Estimates from a network trained on simulations for real and hypothetical materials (not simulated directly).

## NbPt2–H-terminated diamond(111) interface
ML-r2SCAN with HSE06 band edges results
remark: this method failed a lab check
electron barrier: 4.70 eV

## BaGe–Si(001) interface, with H segregation
ML-r2SCAN with HSE06 band edges results
remark: this method failed a lab check
electron barrier: 0.39 eV

## Ni3Si on diamond(110)
ML-r2SCAN with HSE06 band edges results
remark: this method failed a lab check
electron barrier: 4.37 eV

## MgCu2 on CdTe(110)
ML-r2SCAN with HSE06 band edges results
remark: this method failed a lab check
electron barrier: 0.04 eV